Estimates, from a fitted model

Table. ML-estimated forbidden gap [eV].
Sn3Cd3AgF20: 3.57
In2Sb4Pb4S13: 1.47
Ba5Sn1.6Ge0.4P6: 0.96
Zn0.38Mn2.62O4 (I4_1/amd, #141): 2.25
Y0.97Dy0.03VO4: 3.76
Bi0.46Sb1.54Se2.95S0.05 (Pnma): 0.99
Bi3W2BrO11: 3.07
RbSc(TeO3)2: 3.92
AlSb0.5As0.5: 1.69
TlInSn2Te6 (R-3m, #166): 0.64
As2BiEuO8: 3.14
Sr3Gd2(PS4)4: 3.26
Al2Ge0.75Si0.25O6H2: 6.48
ZnTe0.85S0.15: 2.20
Er0.12Tm1.88S3: 2.63
K8SiSe6: 2.64
Lu1.94Ho0.06O3: 5.62
RbTaN2: 2.56
KY0.9La0.1GeS4 (P21): 3.16
K2Ba3W4O16 (P21/c): 3.97
Mg4K10S17Ge2Sn2: 2.99
MnW0.85Mo0.15O4: 2.55
CsPSe2: 2.05
CsSnCl0.19Br2.81: 1.85